| Crystal | Theory | Valence offset (film less substrate) [eV] |
|---|---|---|
| CdTe(110) grown on CaTiS₃(110) [Pm3̄m] | ML-r2SCAN+rVV10 with HSE06 band edges | 0.50 |
| RbCl(100) grown on AlSb(110) | ML-r2SCAN+rVV10 with HSE06 band edges | -3.72 |
| F-43m BP(110) on C2/m Al2O3(100) | ML-r2SCAN+rVV10 with HSE06 band edges | 2.08 |
| Pnma PbCl2(001) on F-43m CuI(111)A, fit 3 | ML-r2SCAN+rVV10 with HSE06 band edges | -2.61 |